| Compound | Method | Remark | Result |
|---|---|---|---|
| solid solution of carbon in nickel at a temperature of 900 K | ML-r2SCAN | - | grain boundary segregation free energy -0.8 eV |
| a-Se₀.₇₈Ge₀.₂₂ | ML-r²SCAN+D3 | a learned potential made the glass | estimated electronic gap not counting tail states 1.8 eV |